Neural-network predictions for materials that may not exist (not simulated directly):

Hg₇In₃₂Se₂₄W (#1) / ML-r2SCAN+rVV10 / formation energy -0.38 eV/atom